Predictions of a model fitted to DFT.

Q: What does ML-r²SCAN+rVV10 give for CsNiPuS3 (Cmcm)?
A: The enthalpy of formation is -1.5 eV/atom.

Task: estimate the ML-HSE06 result for Mg2PtO4 (Cmm2).
Answer: estimated band gap 3.2 eV

Q: What does ML-HSE06 give for indium on the tin site (InSn) in Er3CuSnS7 (P63) (remark: further charges may be stable; 4f levels left out)?
A: The E(+/0) - E_VBM is 0.2 eV.

Task: estimate the ML-r2SCAN result for AuPt2In6 (I4/mmm).
Answer: estimated band gap 0.0 eV

Q: What does ML-HSE06 give for Br on S's site in MgBe2S3 (Cc) (remark: further charges may be stable)?
A: The E(0/−) - E_VBM is 4.1 eV.

Task: estimate the ML model of a learned potential result for non-crystalline Te0.66Ta0.34O1.22N0.63.
Answer: mass density (ρ) 5.6 g/cm^3

Task: estimate the ML-r2SCAN result for the (100) surface of Mn5Zn (C2/m).
Answer: work function 3.9 eV

Q: What does ML-r²SCAN+rVV10 give for Ga8As6Te3 (Cm)?
A: The shear modulus of elasticity is 37 GPa.

Task: estimate the ML-r²SCAN+rVV10 result for the HfSn6S8 (0001) surface (R-3).
Answer: surface energy per unit area 0.2 J/m²

Q: What does an ML model of a learned potential give for non-crystalline Si0.62Al0.38O1.55N0.17?
A: The mass density (ρ) is 2.5 g/cm^3.

Task: estimate the ML-r2SCAN result for Cu2RuO6 (P21/m).
Answer: incompressibility 86 GPa

Task: estimate the ML-r2SCAN result for a neutral carbon vacancy defect (VC) in Sc4Pt2C (Fd-3m) (carbon-rich environment).
Answer: formation enthalpy 1.1 eV